| crystal | functional | result |
|---|---|---|
| junction between Ge0.5Si0.5 and Ga0.5Al0.5P, coherently strained to (001)-oriented In0.125Al0.875As | ML-HSE06 + spin-orbit coupling | predicted energy gap of Si0.5Ge0.5 0.7 eV |
| junction between Al0.875Ga0.125As0.9375Sb0.0625 and In0.1875Al0.8125As0.5Sb0.5, coherently strained to (001)-oriented InP | ML-HSE06 + spin-orbit coupling | predicted energy gap of Al0.875Ga0.125As0.9375Sb0.0625 1.5 eV |
| junction between Mg0.6875Cd0.3125Se and Al0.5Ga0.5As0.25Sb0.75, coherently strained to (001)-oriented GaSb | ML-HSE06 + spin-orbit coupling | predicted energy gap of Cd0.3125Mg0.6875Se 2.5 eV |
| Si0.09375Ge0.90625/Al0.75Ga0.25As on Si0.59Ge0.41(001) | ML-HSE06 + spin-orbit coupling | predicted energy gap of Si0.09375Ge0.90625 0.7 eV |